Crystal; Symmetry; Case; Theory; Result
InGaTe3; Cc; at 300 K; ML-r2SCAN+rVV10; four-phonon scattering as a percentage of all scattering of heat-carrying phonons 11.2
intermetallic PdMg₄; P4/mmm; -; ML-r2SCAN; R(450 nm) 78.0 %